Estimated by a model fitted to DFT

rhodium(001) on baddeleyite-structured zirconia(111) / ML-estimated r2SCAN+rVV10 (remark: this method failed a lab check: a work of adhesion's change between two substrates) / interfacial work of separation: 1.62 J m⁻²
Pm-3m VRh3(110) on P-421c Pd4S(100) / ML-estimated r2SCAN+rVV10 / interfacial work of separation: 4.33 J m⁻²
P-3m1 SrMg2Sb2(0001) on R-3m RbNdS2(10-14) / ML-estimated r2SCAN+rVV10 / interfacial work of separation: 0.69 J m⁻²
Hf5Ge3(10-10)/Pd7Se2(001) junction / ML-estimated r2SCAN+rVV10 / interfacial work of separation: 4.15 J m⁻²
hafnium disilicide (010)/germanium(100) junction / ML-estimated r2SCAN+rVV10 (remark: this method failed a lab check: work of separation) / interfacial work of separation: 2.31 J m⁻²
BaMg2As2(0001)/CaCd2As2(0001) junction / ML-estimated r2SCAN+rVV10 / interfacial work of separation: 1.47 J m⁻²
Pm-3m FeRh(110) on P63/mmc Cd(10-10) / ML-estimated r2SCAN+rVV10 / interfacial work of separation: 2.41 J m⁻²
tantalum phosphide (001)/diplatinum silicide (100) junction / ML-estimated r2SCAN+rVV10 / interfacial work of separation: 4.4 J m⁻²